All results below come from a machine-learned surrogate that estimates what the named method would give; none is a calculation or measurement. Some random noise has been added.

Density functional theory with surrogate r2SCAN+rVV10 puts the work of separation (relaxed separated slabs minus the joined interface, per unit area, with the impurity on its preferred side) for the Ag(111)/NiSi2(111) junction incorporating S at 0.57 monolayer coverage (remark: this method has passed no lab check, and failed one on pairs that react) at 0.97 J m⁻².
Surrogate DFT-r2SCAN relaxed work of separation (cost per unit area of detaching the film, with the impurity on the more favourable face) for the Os(0001)/ReB2(11-20) stack with a sheet density of 1.1e15 B atoms per cm² between the layers (remark: not checked against measurements): about 4.2 J m⁻².
For reference, the surrogate r2SCAN+rVV10 relaxed separation energy per unit area for the Ir(001)/Li2SiO3(100) boundary decorated with Cl at 2.7 atoms per nm² (remark: this method failed a lab check: a work of adhesion's change between two substrates) is 0.65 J m⁻².
Going by surrogate r2SCAN+rVV10, the relaxed work of separation for the Ir(111)-on-Pd2Si(11-21) interface carrying N at 0.88 monolayer coverage (remark: this method has passed no lab check, and failed one on pairs that react) should be about 1.4 J m⁻².
For the W(110)/tetragonal zirconia-structured ZrO2(101) interface with 7.3 H atoms per square nanometre (remark: this method failed a lab check: a work of adhesion's change between two substrates), the surrogate r2SCAN+rVV10 relaxed separation work (lower of the values for leaving the impurity on the film or on the substrate) is about 1.4 J m⁻².
With surrogate r2SCAN+rVV10, the relaxed work of separation for a layer of Ag(111) on a substrate of VSi2(11-21) with 1.1e15 atoms/cm² of Cl sandwiched between them (remark: this method has passed no lab check, and failed one on pairs that react) is about 1.45 J m⁻².
Checked the surrogate DFT-r2SCAN work of separation (relaxed, with the impurity staying on whichever surface gives the lower energy) for the Ga(010)-on-Sr-terminated SrVO3(001) interface carrying 0.88 ML of C (remark: not checked against measurements) and got about 0.5 J m⁻².
For β-gallia-structured Ga2O3(010) covered first with 8.0 Cl atoms per square nanometre and then with Al(001) (remark: not checked against measurements), the relaxed interfacial work of separation at the surrogate DFT-r2SCAN level of theory is about 1.0 J m⁻².
The value we adopt for the surrogate DFT-r2SCAN film-substrate work of separation (including relaxation, with the impurity remaining on the surface where it is more stable) of the Ni(001)/Y2SiO5(001) interface with B impurities at 4.1e14 cm⁻² (remark: not checked against measurements) is 1.46 J m⁻².
For the relaxed separation work of a layer of Pt(001) on a substrate of RuO2(110) with 1.2e15 atoms/cm² of Al sandwiched between them (remark: not checked against measurements), surrogate DFT-r2SCAN yields 3.5 J m⁻².
According to surrogate r2SCAN+rVV10, the relaxed film-substrate work of separation for Re(0001) on baddeleyite-structured ZrO2(-111) with 12.8 atoms/nm² of B between them (remark: this method failed a lab check: a work of adhesion's change between two substrates) equals 1.1 J m⁻².
[surrogate DFT-r2SCAN] The relaxed work of separation for CuAu(101) on Cu2O(111) with 10.8 F atoms per square nanometre trapped beneath the film (remark: not checked against measurements) is 0.7 J m⁻².
